At the ML-r²SCAN + spin-orbit coupling level, NaAuPaTe3 (Cmcm) shows a conduction spin splitting of 0.0 meV.
According to ML-r²SCAN + spin-orbit coupling, F7 Hf1 Mg1 Rb1 (Cmcm) has a conduction spin splitting of 0.0 meV.
At the ML-r²SCAN + spin-orbit coupling level, Li4RhCl7 (F-43m) shows a conduction spin splitting of 0.0 meV.
According to ML-r²SCAN + spin-orbit coupling, Fe1 H2 O3 Pb1 (P-31m) has a conduction spin splitting of 0.0 meV.